Estimates from a network trained on simulations for materials that may not exist

Within ML-r2SCAN, Al₁₂Re (Im-3) is found to have a shear modulus of 67 GPa.
Within ML-r2SCAN, Ag₇Ge₁₄S₁₂ (Pmma) is found to have a formation energy of -0.20 eV per atom.
Ti₄BN₃ (Pm-3m) was studied in ML-r2SCAN, where its plasma frequency equals 5.08 eV.
Within ML-r2SCAN, neutral V_Ga in Ga₆Rh₇Hf₄ (Im-3m) (gallium chemical potential at its upper limit) is found to have a formation energy of 2.54 eV.
Within ML-r2SCAN, NiNa₆GeSb₆Te₁₄ (R3) is found to have a shear modulus of 13.7 GPa.
Within ML-r2SCAN, RbZnAg3F5 (P-42m) is found to have a shear modulus of 15.3 GPa.
Ba₂ScBeZn₄Ge₄Pt (P-4m2) was studied in ML-r2SCAN, where its shear modulus equals 39.0 GPa.
Within ML-r²SCAN+rVV10 with HSE06 band edges, the cubic Cu(110)/cubic InP(111)B interface (remark: this method failed a lab check) is found to have an electron barrier of 0.49 eV.
Within ML-HSE06, MgPdRh₂ (I4/mmm) is found to have an estimated band gap of 0.00 eV.
Within ML-r2SCAN, crystalline TiZr on amorphous Al2O3 (remark: a learned potential made the glass; this method failed a lab check) is found to have an effective work function of 3.62 eV.
Within ML-r2SCAN, the interface between HfNi₂Si₂ and AlGaN₂(0001) is found to have an interface energy of 0.37 J/m².
Au₅Li₃ (Cmmm) was studied in ML-r2SCAN, where its shear modulus equals 24.3 GPa.